Machine-learning estimates for possibly hypothetical materials:

With ML-r²SCAN, we obtain for rhombohedral SnNb₂O₆ (tin niobium oxide) in R3m a widest phonon gap of 75 cm-1.